Estimates, from a fitted model

ML-estimated band gap [eV]:
Ag0.01Fe2SeS1.7O0.3 is 0.65
Hg(ScS₂)₂ is 1.68
CoO₃ is 1.42
Ba2FePO6 (Fm-3m) is 2.29
Al0.3Ga0.7As0.8P0.2 is 2.03
SrGa₂SnSe₆ is 2.04
Cu1.61Ni0.39O is 2.32
Cu₁.₇₂Zn₁.₀₆Fe₀.₁Sn₀.₉₉Se₄ is 1.09